Output of a DFT surrogate for possibly hypothetical materials (not simulated directly)

Calculations on LiGaO2(010) with a Rh(111) overlayer with ML-r2SCAN+rVV10 with HSE06 band edges yield an electron Schottky barrier of 1.89 eV.
Calculations on NaF(001) with a CuZn(110) overlayer with ML-r2SCAN+rVV10 with HSE06 band edges yield an electron Schottky barrier of 4.11 eV.
With ML-r2SCAN+rVV10 with HSE06 band edges, we obtain for ThO2(110) with a Pb(111) overlayer an electron Schottky barrier of 3.09 eV.
With ML-r2SCAN+rVV10 with HSE06 band edges, we obtain for BaO(001) with a CuPd(110) overlayer an electron Schottky barrier of 1.80 eV.
With ML-r2SCAN+rVV10 with HSE06 band edges, we obtain for Ga(010) on TeO2(100) (paratellurite structure) an electron Schottky barrier of 1.70 eV.
With ML-r2SCAN+rVV10 with HSE06 band edges, we obtain for BaF2(111) with a Mo(110) overlayer an electron Schottky barrier of 2.72 eV.
With ML-r2SCAN+rVV10 with HSE06 band edges, we obtain for Os(0001) on TiO2(001) (brookite structure) an electron Schottky barrier of 0.83 eV.
With ML-r2SCAN+rVV10 with HSE06 band edges, we obtain for LaGaO3(010) with a K(110) overlayer an electron Schottky barrier of 2.01 eV.
With ML-r2SCAN+rVV10 with HSE06 band edges, we obtain for MgTiO3(0001) with a Pd(001) overlayer an electron Schottky barrier of 2.52 eV.
With ML-r2SCAN+rVV10 with HSE06 band edges, we obtain for bixbyite-type In2O3(110) with a Hf(0001) overlayer an electron Schottky barrier of -0.54 eV.
Calculations on CaMoO4(112) with an Ag(111) overlayer with ML-r2SCAN+rVV10 with HSE06 band edges yield an electron Schottky barrier of 0.74 eV.
Calculations on Au(111) on CaO(001) (rock salt structure) with ML-r2SCAN+rVV10 with HSE06 band edges yield an electron Schottky barrier of 3.63 eV.
With ML-r2SCAN+rVV10 with HSE06 band edges, we obtain for quartz-type GeO2(0001) with an Au(001) overlayer an electron Schottky barrier of 0.61 eV.
Calculations on MgCO3(10−14) with an Ir(111) overlayer with ML-r2SCAN+rVV10 with HSE06 band edges yield an electron Schottky barrier of 3.35 eV.
With ML-r2SCAN+rVV10 with HSE06 band edges, we obtain for β-gallia-type Ga2O3(010) with a W(110) overlayer an electron Schottky barrier of 0.57 eV.
With ML-r2SCAN+rVV10 with HSE06 band edges, we obtain for CaO(001) with a NiAl(110) overlayer an electron Schottky barrier of 2.33 eV.